Within ML-r2SCAN+rVV10, CaPbSe2 (space group P4/mmm) is found to have an effective hole mass of 0.15 m_0. CuHf2La2O13V2 (space group P1) was studied in ML-r2SCAN+U, where its effective hole mass equals 13 m_0. K4PRb2Sb (space group P-6m2) was studied in ML-r2SCAN+rVV10, where its effective hole mass equals 3.0 m_0. Ba3CuHgMo2Ni3O13 (space group C2) was studied in ML-r2SCAN+U, where its effective hole mass equals 9 m_0.